Crystal	Space group	Method	Remark	Result
PbTiO3/Ba0.5Ca0.5Zr0.25Hf0.75O3 on BaHf0.25Ti0.75O3(001)	-	an ML model of a dielectric-dependent hybrid + spin-orbit coupling	this method failed a lab check	valence band discontinuity ΔEv (positive if higher in PbTiO3) 1.54 eV
S40Sb40Si20 glass	-	ML-r²SCAN with HSE06's shift	a learned potential made the glass; this method failed a lab check	predicted Tauc-plot optical bandgap 0.80 eV
Al3 Nb1 O6	P63/mmc, No. 194	ML-DFT (r2SCAN)	-	hole effective mass mh* 1.47 m0
amorphous Zn49Sn46In5 oxide	-	ML-r²SCAN+rVV10	a learned potential made the glass	modulus of elasticity in tension 115 GPa